Estimated by a model fitted to DFT

Pnma NiSi(001) on Pnma Fe3C(010) by estimated r2SCAN+rVV10 => work of separation 3.9 J/m²
K(110) on LaAlO3(10−14) (rhombohedral perovskite structure) by estimated r2SCAN+rVV10 (remark: this method failed a lab check: a work of adhesion's change between two substrates) => work of separation 0.6 J/m²
hexagonal Ho(10-10) grown on orthorhombic BaTiO3(100) by estimated r2SCAN+rVV10 (remark: this method failed a lab check: work of separation) => work of separation 2.9 J/m²
hexagonal LaSeF(0001) grown on rhombohedral BaGeF6(11-20) by estimated r2SCAN+rVV10 => work of separation 0.7 J/m²
P63/mmc Na3P(0001) on Fm-3m CdF2(111) by estimated r2SCAN+rVV10 => work of separation 0.8 J/m²
Ti(0001) coating on VB(101) (CrB type) by estimated r2SCAN+rVV10 (remark: this method has passed no lab check, and failed one on pairs that react) => work of separation 4.9 J/m²
tetragonal TmOI(001) grown on cubic LaAlO3(110) by estimated r2SCAN+rVV10 => work of separation 0.3 J/m²
orthorhombic SrSnO3(010) grown on rock-salt TbN(100) by estimated r2SCAN+rVV10 => work of separation 2 J/m²
orthorhombic CaZrO3(100) grown on cubic RuS2(100) by estimated r2SCAN+rVV10 => work of separation 0.8 J/m²
rhombohedral RbErS2(10-14) grown on hexagonal AlN(11-20) by estimated r2SCAN+rVV10 => work of separation 0.8 J/m²
P63/mmc Ru(0001) on P6322 Ni3N(10-11) by estimated r2SCAN+rVV10 => work of separation 4.3 J/m²
cubic Mo3Si(110) grown on orthorhombic Ba2ZnBi2(010) by estimated r2SCAN+rVV10 (remark: this method failed a lab check: work of separation) => work of separation 1.6 J/m²
Cu(111) coating on B-terminated ScB2(0001) (aluminium diboride type) by estimated r2SCAN+rVV10 (remark: this method has passed no lab check, and failed one on pairs that react) => work of separation 4.2 J/m²
Pm-3m YAg(110) on P63/mmc Dy(0001) by estimated r2SCAN+rVV10 => work of separation 2 J/m²
R3m MoS2(0001) on R-3m Ba3P2O8(0001) by estimated r2SCAN+rVV10 => work of separation 0.3 J/m²
hexagonal Nb2GaC(0001) grown on rhombohedral KErTe2(10-14) by estimated r2SCAN+rVV10 (remark: this method failed a lab check: work of separation) => work of separation 1.7 J/m²
zircon-type NbBO4(100) grown on rhombohedral RbNdO2(0001) by estimated r2SCAN+rVV10 => work of separation 0.6 J/m²
orthorhombic IrSi(011) grown on AlB2-type YbSi2(10-11) by estimated r2SCAN+rVV10 => work of separation 2.2 J/m²
monoclinic HfTe3(001) grown on orthorhombic Nb2C(100) by estimated r2SCAN+rVV10 => work of separation 2.2 J/m²
Pna21 BeSiN2(010) on P-3m1 AgScSe2(10-12) by estimated r2SCAN+rVV10 => work of separation 0.9 J/m²
I4/mmm In(001) on Fd-3m LaNi2(111) by estimated r2SCAN+rVV10 => work of separation 2.2 J/m²
cubic HoTl(110) grown on cubic SrTiO3(100) by estimated r2SCAN+rVV10 (remark: this method failed a lab check: work of separation) => work of separation 2.4 J/m²
cubic La(111) grown on cubic MgPd(100) by estimated r2SCAN+rVV10 => work of separation 3.2 J/m²
tetragonal Rb2HgO2(101) grown on cubic KBr(110) by estimated r2SCAN+rVV10 => work of separation 0.3 J/m²
bcc Na(100) grown on delafossite PtCoO2(0001) by estimated r2SCAN+rVV10 => work of separation 3.5 J/m²
I4/mmm VNi3(112) on Cmcm InI(001) by estimated r2SCAN+rVV10 (remark: this method failed a lab check: work of separation) => work of separation 1.4 J/m²
F-43m NbFeSb(100) on P4/nmm BiOF(001) by estimated r2SCAN+rVV10 => work of separation 0.9 J/m²
Cr(110) coating on B-terminated YB2(0001) (aluminium diboride type) by estimated r2SCAN+rVV10 (remark: this method has passed no lab check, and failed one on pairs that react) => work of separation 6.2 J/m²
spinel Co3O4(110) grown on half-Heusler LiZnP(110) by estimated r2SCAN+rVV10 => work of separation 1.8 J/m²
orthorhombic Co2Si(100) grown on tetragonal CuGaS2(103) by estimated r2SCAN+rVV10 (remark: this method failed a lab check: work of separation) => work of separation 2.3 J/m²
Os(0001) coating on MgWO4(−111) (wolframite type) by estimated r2SCAN+rVV10 (remark: this method failed a lab check: a work of adhesion's change between two substrates) => work of separation 1.4 J/m²
A15 Nb3Au(110) grown on rhombohedral NdAlO3(10-14) by estimated r2SCAN+rVV10 (remark: this method failed a lab check: work of separation) => work of separation 2.5 J/m²